Formula	Space group	Case	Method	Remark	Result
Sc3TaCo12	P4/mmm, tetragonal	-	ML-r²SCAN	-	daylight through a 10 nm film 16 %
LaMg3Zr2RuO8	Cc	(010) surface, from the bulk band edges	ML-r²SCAN	-	electron affinity 2.3 eV
MgCr5Se8	F-43m	-	ML-r2SCAN+rVV10	-	vibrational free energy (298 K) -20 meV/atom
LaMgGa2	Pnma, orthorhombic	-	ML-r²SCAN	-	interband ε2 (0.75 eV) 31
In0.125Al0.875As0.625P0.375–GaP0.0625As0.9375 heterointerface, strained to GaP (110)	-	-	ML-HSE06 + spin-orbit coupling	-	predicted second layer's gap 1.2 eV
CaAuAl2	Cmcm, orthorhombic	-	ML-r²SCAN	-	interband ε2 (3 eV) 15
Sc2NiC	P-6m2, hexagonal	-	ML-r²SCAN	-	size of the spin polarisation at Fermi level 10 %
YPt3/Ga2AsP(001) Schottky contact	-	-	ML-r2SCAN with HSE06 band edges	this method failed a lab check	hole barrier 0.8 eV
Pt(001)/Ti-terminated Ti2SnC(0001) (211 MAX type) stack	-	-	ML-r2SCAN+rVV10	this method failed a lab check	work of adhesion (at most twice the metal's surface energy) 4.8 J/m²
LaRh5P2	Immm	-	ML-r²SCAN	-	daylight through a 10 nm film 21 %
Sb3Cr8Al	P3m1, trigonal	-	ML-r²SCAN	-	volume 17 Å³ per atom
In2Sn	I4/mcm, tetragonal	-	ML-r2SCAN+rVV10	-	density 7.3 g/cm³